Estimates from a network trained on simulations for known or invented materials (not first-principles results):

melt-quenched amorphous Ag–Sb–Se (63 at.% Ag, 14 at.% Sb and 23 at.% Se) | ML-r2SCAN with HSE06's shift (remark: a learned potential made the glass; this method failed a lab check) | estimated Tauc gap: 1.08 eV